crystal; space group; theory; remark; result
amorphous Si89H11 at 2.508 g/cm³; -; ML-r2SCAN+rVV10; "a learned potential made the glass; the potential biases the coordination"; mean coordination 4.0
BiPSe₃; R3m; ML-r2SCAN + SOC; -; r2SCAN gap with the coupling 0.30 eV
CuHfSi; Pnma; ML-DFT-r2SCAN; -; reflectance (633 nm) 49.1 %
Bi₂O₂Se (101) on a LaYO₃ (001) substrate; -; ML-r2SCAN+rVV10; -; interface dipole 0.10 eV